Estimated by a model fitted to DFT

## Ag(001) on a Ta₂Si(101) substrate
ML-estimated r2SCAN+rVV10 results
remark: this method has passed no lab check, and failed one on pairs that react
ideal work of separation: 2.49 J/m2